Machine-learning estimates, not calculations

Within ML-predicted r2SCAN+rVV10, InS (100) (Pnnm) covered by NaLuS$_{2}$ (10-14) (R-3m) is found to have a work of separation (WoS) of 0.47 J/m^2.
Within ML-predicted r2SCAN+rVV10, Ba$_{3}$As$_{2}$O$_{8}$ (0001) (R-3m) covered by MoSe$_{2}$ (0001) (P6$_{3}$/mmc) is found to have a work of separation (WoS) of 0.3 J/m^2.
Pm-3m HoHg(100) on Cmcm LaRh(001) was studied in ML-predicted r2SCAN+rVV10, where its work of separation (WoS) equals 2.42 J/m^2.
Within ML-predicted r2SCAN+rVV10, Cmcm SrSn(001) on C2/m TaAs2(20-1) is found to have a work of separation (WoS) of 1.47 J/m^2.
Ce (111) deposited on NbSi$_{2}$ (0001) was studied in ML-predicted r2SCAN+rVV10 (remark: this method has passed no lab check, and failed one on pairs that react), where its interfacial cleavage energy equals 3.1 J/m^2.
AgScO$_{2}$ (0001) (R-3m) covered by In (101) (I4/mmm) was studied in ML-predicted r2SCAN+rVV10 (remark: this method failed a lab check: work of separation), where its work of separation (WoS) equals 2.31 J/m^2.
RuAl (110) deposited on corundum-structured In$_{2}$O$_{3}$ (0001) was studied in ML-predicted r2SCAN+rVV10 (remark: this method failed a lab check: a work of adhesion's change between two substrates), where its interfacial cleavage energy equals 1.69 J/m^2.
BaI$_{2}$ (100) (Pnma) covered by ScB$_{2}$ (11-20) (P6/mmm) was studied in ML-predicted r2SCAN+rVV10 (remark: this method failed a lab check: work of separation), where its work of separation (WoS) equals 0.55 J/m^2.
Within ML-predicted r2SCAN+rVV10, P63/mmc Tb(10-10) on I4/mcm Cr5B3(001) is found to have a work of separation (WoS) of 4.24 J/m^2.
Within ML-predicted r2SCAN+rVV10, LiPb (11-20) (R-3m) covered by HgIn (01-12) (R-3m) is found to have a work of separation (WoS) of 0.93 J/m^2.
YMg (100) (Pm-3m) covered by PtGe (001) (Pnma) was studied in ML-predicted r2SCAN+rVV10, where its work of separation (WoS) equals 3.46 J/m^2.
Within ML-predicted r2SCAN+rVV10, AlInN$_{2}$ (010) (Pmc2$_{1}$) [wurtzite (10-10)] covered by W (110) (Im-3m) (remark: this method failed a lab check: work of separation) is found to have a work of separation (WoS) of 2.94 J/m^2.
Pd (111) deposited on C54-structured TiSi$_{2}$ (010) was studied in ML-predicted r2SCAN+rVV10 (remark: this method has passed no lab check, and failed one on pairs that react), where its interfacial cleavage energy equals 4.21 J/m^2.
SrNb$_{2}$O$_{6}$ (101) (P2$_{1}$/c) covered by BaMoO$_{4}$ (101) (I4$_{1}$/a) was studied in ML-predicted r2SCAN+rVV10, where its work of separation (WoS) equals 0.9 J/m^2.
Within ML-predicted r2SCAN+rVV10, PdCoO$_{2}$ (0001) (R-3m) covered by Ru (0001) (P6$_{3}$/mmc) is found to have a work of separation (WoS) of 5.39 J/m^2.
Within ML-predicted r2SCAN+rVV10, K$_{2}$O (111) (Fm-3m) covered by MoP (10-10) (P-6m2) (remark: this method failed a lab check: work of separation) is found to have a work of separation (WoS) of 0.71 J/m^2.
Na$_{2}$S (110) (Fm-3m) covered by Zr$_{5}$Te$_{4}$ (110) (I4/m) was studied in ML-predicted r2SCAN+rVV10 (remark: this method failed a lab check: work of separation), where its work of separation (WoS) equals 0.58 J/m^2.
Within ML-predicted r2SCAN+rVV10, Ti (0001) (P6$_{3}$/mmc) covered by Hf$_{3}$Te$_{2}$ (001) (I4/mmm) is found to have a work of separation (WoS) of 2.07 J/m^2.
Within ML-predicted r2SCAN+rVV10, Th (100) (Fm-3m) covered by ScGe (001) (Cmcm) is found to have a work of separation (WoS) of 2.04 J/m^2.
WSe$_{2}$ (0001) (P6$_{3}$/mmc) covered by ZrIr$_{3}$ (100) (Pm-3m) was studied in ML-predicted r2SCAN+rVV10 (remark: this method failed a lab check: work of separation), where its work of separation (WoS) equals 1.58 J/m^2.
Mo$_{5}$Ge$_{3}$ (110) (I4/mcm) covered by Co (110) (Fm-3m) was studied in ML-predicted r2SCAN+rVV10, where its work of separation (WoS) equals 4.53 J/m^2.
Au (111) (Fm-3m) covered by W$_{2}$C (101) (Pbcn) was studied in ML-predicted r2SCAN+rVV10, where its work of separation (WoS) equals 3.47 J/m^2.
LaNbO$_{4}$ (110) (C2/c) covered by Ca (111) (Fm-3m) was studied in ML-predicted r2SCAN+rVV10 (remark: this method failed a lab check: work of separation), where its work of separation (WoS) equals 1.01 J/m^2.
Pt (111) deposited on ZnF$_{2}$ (100) was studied in ML-predicted r2SCAN+rVV10 (remark: this method has passed no lab check, and failed one on pairs that react), where its interfacial cleavage energy equals 0.5 J/m^2.
Fm-3m Au(100) on F-43m ZnTe(100) was studied in ML-predicted r2SCAN+rVV10 (remark: this method failed a lab check: work of separation), where its work of separation (WoS) equals 1.07 J/m^2.
Within ML-predicted r2SCAN+rVV10, Sn (100) (I4$_{1}$/amd) covered by Zr$_{3}$Al$_{3}$C$_{5}$ (0001) (P6$_{3}$/mmc) is found to have a work of separation (WoS) of 2.08 J/m^2.
Within ML-predicted r2SCAN+rVV10, ThO$_{2}$ (111) (Fm-3m) covered by Li (110) (Im-3m) (remark: this method failed a lab check: work of separation) is found to have a work of separation (WoS) of 0.72 J/m^2.
SnO (001) (P4/nmm) covered by TiH$_{2}$ (101) (I4/mmm) was studied in ML-predicted r2SCAN+rVV10 (remark: this method failed a lab check: work of separation), where its work of separation (WoS) equals 0.63 J/m^2.
Pnna BiTaO4(110) on P63mc AlN(10-10) was studied in ML-predicted r2SCAN+rVV10, where its work of separation (WoS) equals 1.9 J/m^2.
Within ML-predicted r2SCAN+rVV10, Pb (001) deposited on NbN (001) (remark: this method has passed no lab check, and failed one on pairs that react) is found to have an interfacial cleavage energy of 0.95 J/m^2.
Pm-3m FeNi3(100) on I-42m Zr3GeO8(001) was studied in ML-predicted r2SCAN+rVV10 (remark: this method failed a lab check: work of separation), where its work of separation (WoS) equals 2.26 J/m^2.
P63/mmc Re(10-10) on P63/mmc V2AlC(0001) was studied in ML-predicted r2SCAN+rVV10, where its work of separation (WoS) equals 5.71 J/m^2.